Estimates, from a fitted model

ML-estimated highest zone-centre phonon frequency [cm-1]:
FeWBr5 = 280
I₅InZn = 190
Co₂S₆W = 460
ClCsF₆ = 680
O0.8Si0.2 = 1300
H₁₀Ir₁₀Ru = 900
NaPrSe2 = 180
PtC = 1000
Dy₀.₇Tb₀.₃ = 130
Sr(GeN)2 = 680
Hf₀.₉Sc₀.₁O₁.₉₂₅₉ = 770
NaFeSb = 250
Ga₄Li₁₃ = 410
Ti₁.₈Ge₁.₂Ga₄O₁₂ = 890
MnH2 [R-3m] = 1500
Ca₂MnO₆Te = 710
GdMo₂O₁₀V = 1000
Cs₂O₃Se [P321] = 780
Mn₃O₁₂P₃Sc = 1200
Al₂H₆NiS₇ = 2400
Ho₂NiO₄ = 700
BCl₄Li = 780
OTe = 530
InNi₆Zn₃ = 280
TiFe₀.₇₅Ru₀.₂₅H₁.₉ = 1200
ClSb = 230
As₃Fe₄NaO₁₂ = 910
BeGe2H2S4 = 2000
Si₀.₆₁Ge₀.₃₉ = 480
As₄Cl₁₁N₃ = 1000
Li₀.₉₅Na₀.₀₅AlH₄ = 1800
CaO₂ = 900